Predictions of a model fitted to DFT for materials that may not exist (not first-principles results).

We ran ML-r2SCAN+U on the cobalt–vanadium anti-site defect pair in trigonal Ra3CoV2O9 (P-3m1) (charge: 0) and found that its energy cost of swapping two nearby atoms is 0.72 eV.